Within ML-r2SCAN+rVV10, K6OBr4 [No. 167] is found to have a CBM effective mass of 0.41 m₀.